A fitted model's guesses for possibly hypothetical materials:

ML-r²SCAN+rVV10 run on C28H32O2Si2 (P-1) finished: ΔE_f = -0.11 eV atom⁻¹